Properties predicted by machine learning (not calculations).

Calculations on ordered Cd0.5Mg0.5MnH4 (P2/m, monoclinic) with ML-r2SCAN+U+rVV10 shifted to the HSE06 gap yield a refractive index at 589 nm of 2.5.
Calculations on Sn6H10 (P-1) with ML-r2SCAN+rVV10 shifted to the HSE06 gap yield a refractive index at 589 nm of 3.4.
Calculations on WFeNaK3O8 (P3m1, trigonal) with ML-r2SCAN+U shifted to the HSE06 gap yield a refractive index at 589 nm of 1.9.
Calculations on GdAgO2 (R-3m, rhombohedral) with ML-r2SCAN shifted to the HSE06 gap yield a refractive index at 589 nm of 2.2.
Calculations on IrAs3 (Im-3) with ML-r2SCAN shifted to the HSE06 gap yield a refractive index at 589 nm of 4.6.
Calculations on Sr2PuRuO6 (P21/c) with ML-r2SCAN+U shifted to the HSE06 gap yield a refractive index at 589 nm of 2.9.
Calculations on InGaSnTe13Pb9 (C2/c, monoclinic) with ML-r2SCAN shifted to the HSE06 gap yield a refractive index at 589 nm of 5.2.
With ML-r2SCAN+rVV10 shifted to the HSE06 gap, we obtain for SnFr2Cl4 (I4/mmm, tetragonal) a refractive index at 589 nm of 2.1.
With ML-r2SCAN shifted to the HSE06 gap with spin–orbit coupling, we obtain for SiBiMo2O8 (P21/c) a refractive index at 589 nm of 2.4.
With ML-r2SCAN+rVV10 shifted to the HSE06 gap, we obtain for C3NO6 (R-3m) a refractive index at 589 nm of 1.8.
With ML-r2SCAN+rVV10 shifted to the HSE06 gap, we obtain for KNa5I6 (C2/m) a refractive index at 589 nm of 1.9.
Calculations on C18H12Ba2O14 (P-1, triclinic) with ML-r2SCAN+rVV10 shifted to the HSE06 gap yield a refractive index at 589 nm of 1.8.
Calculations on Al2InSbAs2 (Cm, monoclinic) with an ML model of an independent-particle absorption spectrum (r2SCAN+rVV10, shifted to HSE06's gap) yield a refractive index at 589 nm of 3.6.
Calculations on BaSbBi2O6 (P-1, triclinic) with ML-r2SCAN+U shifted to the HSE06 gap yield a refractive index at 589 nm of 2.4.
With ML-r2SCAN+U shifted to the HSE06 gap, we obtain for CrLiK2F6 (C222, orthorhombic) a refractive index at 589 nm of 1.5.
Calculations on Sr3K2O4 (R-3m, rhombohedral) with ML-r2SCAN shifted to the HSE06 gap yield a refractive index at 589 nm of 1.8.